Output of a DFT surrogate for materials that may not exist (not calculations)

## orthorhombic AlAuZn(012) [#70]
ML-r2SCAN results
work function Φ: 4.40 eV

## two-layer MgSiSe3
ML-r²SCAN+rVV10 results
remark: this method failed a lab check
reversible work of separation per unit interface area: 0.231 J m-2

## two-layer YTe2Se
ML-r²SCAN+rVV10 results
remark: this method failed a lab check
reversible work of separation per unit interface area: 0.387 J m-2

## a-HfSiO4 with a Ni3Co overlayer
ML-r2SCAN results
remark: a learned potential made the glass; this method failed a lab check
metal gate effective work function: 4.52 eV

## rock-salt LiH (100)/tetragonal CdSiAs2 (110) heterostructure
ML-r²SCAN+rVV10 with HSE06 band edges results
VBO (film relative to the substrate): -1.20 eV

## β-AlInxGa1−xO3 (x = 0.5)/β-(AlxGa1−x)2O3 (x = 0.25) heterostructure on β-Al0.5Ga1.5O3(010)
an ML model of a dielectric-dependent hybrid with spin–orbit coupling results
remark: this method failed a lab check
CBO (second layer relative to the first layer): 0.52 eV

## In0.125Al0.875As/In0.1875Al0.8125As0.9375P0.0625 on GaAs(001)
ML-HSE06 with spin–orbit coupling results
remark: this method failed a lab check
VBO (first layer relative to the second layer): -0.02 eV

## amorphous Si18Sb12Se70
ML-r2SCAN results
remark: a learned potential made the glass
static relative permittivity ε_r: 9.9